Estimated by a model fitted to DFT

formula; method; work of separation [J/m²]
Fd3̄m ZrMo₂(111) deposited on P6₃/mmc ZrNi₃(0001); surrogate r2SCAN+rVV10; 4.8